Learned estimates of DFT results for materials that may not exist.

Calculations on the manganese zirconium sulfide Mn₂ZrS₄ (C2/m, no. 12) with ML-r2SCAN+rVV10 yield a d ln M/d ln V of 0.21.